Machine-learning estimates, not calculations

[surrogate HSE06] 2H-MoS2 [P63/mmc], nearest-neighbour pair of Si at a site normally held by S and a single S vacancy: binding energy at E_F = the valence band's top = 0.72 eV
[ML-HSE06] diamond cubic Si [Fd-3m], interstitial Cl atom in the first coordination shell of Fe at an interstitial site: neutral binding energy = 0.7 eV